{"compound": "ScH2 on CdS(000-1)", "method": "ML-DFT (r2SCAN)", "areal energy density of the interface [J m⁻²]": -1.5}
{"compound": "La7ZnN6", "space_group": "I41/amd", "method": "ML-r2SCAN+rVV10", "predicted band gap [eV]": 0.0}
{"compound": "MgTi4Rh5", "space_group": "P4/mmm", "system": "(001) facet", "method": "ML-RPBE", "RPBE adsorption energy of O [eV]": -1.0}
{"compound": "monolayer WSSe (S side down) on NbSe2", "method": "ML-r2SCAN+rVV10 with HSE06 band edges", "remark": "this method failed a lab check", "Schottky barrier Φn [eV]": 1.5}
{"compound": "MgSiTeSe glass (atomic ratio Mg:Si:Te:Se = 18:29:50:3)", "method": "ML-r2SCAN with HSE06's shift", "remark": "a learned potential made the glass; this method failed a lab check", "predicted Tauc optical gap [eV]": 1.6}
{"compound": "Fe2TaAl", "space_group": "P3m1", "system": "(11-20) facet", "method": "ML-RPBE", "RPBE adsorption energy of N [eV]": -1.5}
{"compound": "PdMnAl", "space_group": "I4mm", "method": "ML-DFT (r2SCAN)", "bulk modulus K [GPa]": 132}
{"compound": "Sb3Y on amorphous ZrO2", "method": "ML-DFT (r2SCAN)", "remark": "a learned potential made the glass", "unrelaxed W_sep [J m⁻²]": 1.5}